crystal & symmetry & functional & ρ(300 K) [μΩ-cm] \\
\hline
tetragonal NiCoTa$_4$ & #124 & ML-PBEsol with spin–orbit coupling & 84 \\
orthorhombic RhTi$_8$Mg$_4$N$_5$ & #69 & ML-DFT (r2SCAN) & 44.6 \\
La6PtSe5 & C2/m & ML-DFT (r2SCAN) & 85 \\
orthorhombic PdTaB & #62 & ML-DFT (r2SCAN) & 39.9 \\
tetragonal NiVTi$_2$ & #123 & ML-DFT-PBEsol & 53 \\
YIr3 & Pm-3m & ML-PBEsol with spin–orbit coupling & 28.8 \\
Mg12InSn3 & P4/mmm & ML-DFT (r2SCAN) & 11.1 \\
tetragonal AgEuSi$_3$ & #107 & ML-DFT-PBEsol & 24.1 \\